Calculated results with some random noise added

Q: What does approximate HSE06 give for a nearest-neighbor pair of interstitial H and Sc substituting for Hf in ferroelectric orthorhombic HfO2?
A: The charge-neutral pair binding energy is 5.31 eV.